Machine-learning estimates, not calculations

| crystal | symmetry | case | method | remark | result |
|---|---|---|---|---|---|
| zincblende aluminum arsenide | - | diffusion of Al-site Ta via Al vacancies, 1- charge state | ML-predicted r2SCAN meta-GGA | - | migration barrier 2.03 eV |
| ferroelectric orthorhombic hafnium oxide | - | interstitial vanadium atom next to a La-for-Hf substitution | surrogate HSE06 hybrid DFT | - | complex binding energy for (La_Hf–vanadium_i)′′′ from La_Hf′ + vanadium_i′′ (isolated defects minus complex) 0.23 eV |
| α-tin monoxide | - | interstitial vanadium atom next to a Si-for-Sn substitution | surrogate HSE06 hybrid DFT | shallow levels aren't counted | (2+/1+) charge transition level above the VBM 0.54 eV |
| monoclinic zirconia | P2_1/c, #14 | In-for-Zr substitution next to a Ge-for-Zr substitution | ML-predicted HSE06 hybrid DFT | - | complex binding energy for (Ge_Zr–In_Zr)′′′ from Ge_Zr′′ + In_Zr′ (isolated defects minus complex) -0.18 eV |
| zircon-type ZrSiO4 | - | Ga interstitial migration, 1+ charge state | ML-HSE06 hybrid DFT | - | migration barrier 0.24 eV |
| rutile titanium dioxide | - | S-for-O substitution next to an Al-for-Ti substitution | ML-HSE06 hybrid DFT | shallow levels aren't counted | (5+/3+) charge transition level above the VBM 1.26 eV |
| beta-silicon nitride | P6_3/m, #176 | Sb-for-Si substitution next to an O-for-N substitution | ML-estimated HSE06 hybrid DFT | - | complex binding energy for (O_N–Sb_Si)^{×} from O_N^{•} + Sb_Si′ (isolated defects minus complex) 2.46 eV |
| IGZO (InGaZnO4) | P2/m, #10 | Si-for-O substitution next to a Mg-for-Ga substitution, long-range-ordered alloy | ML-HSE06 hybrid DFT | shallow levels aren't counted | (5+/3+) charge transition level above the VBM 1.54 eV |
| germanium-I | - | interstitial O atom next to S at a substitutional site | ML-estimated HSE06 hybrid DFT | shallow levels aren't counted | (2+/1+) charge transition level above the VBM 0.28 eV |
| wurtzite aluminum nitride | - | Zr-for-Al substitution next to a Ta-for-Al substitution | ML-HSE06 hybrid DFT | - | complex binding energy for neutral defects (isolated defects minus complex) 1.24 eV |
| β-gallium oxide | - | vanadium interstitial migration, 2+ charge state | surrogate HSE06 hybrid DFT | - | migration barrier 0.97 eV |
| 3C-silicon carbide | - | Ru-for-C substitution next to an As-for-C substitution | surrogate HSE06 hybrid DFT | - | complex binding energy for neutral defects (isolated defects minus complex) 0.06 eV |
| quartz-type germanium dioxide | - | Ge vacancy next to a Sc-for-Ge substitution | ML-estimated HSE06 hybrid DFT | - | complex binding energy for (Sc_Ge–V_Ge)′ from Sc_Ge′ + V_Ge^{×} (isolated defects minus complex) 1.62 eV |
| fcc platinum | - | diffusion of Pt-site La via Pt vacancies | ML-predicted r2SCAN meta-GGA | - | migration barrier 1.97 eV |
| sinoite (disilicon dinitride oxide) | - | F-for-N substitution next to a Ca-for-Si substitution | estimated HSE06 hybrid DFT | - | complex binding energy for E_F at midgap (isolated defects minus complex) 3.56 eV |
| α-Al2O3 | R-3c | Ag on Al's site next to interstitial Cu | ML-HSE06 hybrid DFT | shallow levels aren't counted | (1-/3-) charge transition level above the VBM 7.84 eV |
| ordered ferroelectric HZO | - | Cu interstitial migration, 1+ charge state | estimated r2SCAN meta-GGA | - | migration barrier 1.27 eV |
| zincblende gallium phosphide | - | Lu-for-Ga substitution next to an As-for-Ga substitution | estimated HSE06 hybrid DFT | - | complex binding energy for neutral defects (isolated defects minus complex) 0.25 eV |
| cubic zinc telluride | - | Zn self-interstitial next to an interstitial Co atom | surrogate HSE06 hybrid DFT | - | complex binding energy for neutral defects (isolated defects minus complex) 0.41 eV |
| cubic gallium arsenide | - | interstitial Cl atom next to a Sb-for-Ga substitution | ML-HSE06 hybrid DFT | - | complex binding energy for (Sb_Ga–Cl_i)^{•••} from Sb_Ga^{••} + Cl_i^{•} (isolated defects minus complex) -0.54 eV |
| Ag | Fm-3m | Li migration by the vacancy mechanism, fcc, on Ag's site, paired with a vacancy of Ag | ML-predicted r2SCAN meta-GGA | - | migration barrier 0.48 eV |
| zincblende boron arsenide | - | diffusion of B-site Cu via B vacancies, 1- charge state | ML-HSE06 hybrid DFT | - | migration barrier 3.59 eV |
| diamond cubic Si | Fd-3m | Zn on Si's site next to interstitial Na | ML-estimated HSE06 hybrid DFT | - | complex binding energy for (Zn_Si–Na_i)′ from Zn_Si′′ + Na_i^{•} (isolated defects minus complex) 1.12 eV |
| alpha-quartz silica | P3_221, #154 | interstitial F atom next to an O antisite on the Si site | ML-HSE06 hybrid DFT | - | complex binding energy for (O_Si–F_i)^{×} from O_Si^{•} + F_i′ (isolated defects minus complex) 3.67 eV |